| formula | symmetry | case | theory | remark | deepest defect level measured from the nearest band edge [eV] |
|---|---|---|---|---|---|
| Sm12SnO20 | No. 197 | Ca replacing Sm (Ca(Sm)) | ML-r²SCAN, against HSE06's band edges | 4f levels left out | 0.99 |
| Cs3C2Br | Cm | Si on C's site | ML-r²SCAN+rVV10, against HSE06's band edges | - | 1.18 |
| AlGaAs6S12 | No. 11 | H interstitial defect (H(i)) | ML-r²SCAN+rVV10, against HSE06's band edges | - | 0.63 |
| CaSiN2 | No. 19 | As replacing Si (As(Si)) | ML-r²SCAN, against HSE06's band edges | - | 1.74 |
| FeP4 | No. 15 | H interstitial defect (H(i)) | ML-r²SCAN, against HSE06's band edges | - | 0.51 |
| Bi14O20(WO4) | Cm | Pb on Bi's site | ML-r²SCAN, against HSE06's band edges | - | 1.07 |
| ZnCN2 | No. 122 | Li interstitial defect (Li(i)) | ML-r²SCAN, against HSE06's band edges | - | 1.09 |
| ZnH2C4O4 | No. 15 | Ag replacing Zn (Ag(Zn)) | ML-r²SCAN, against HSE06's band edges | - | 2.08 |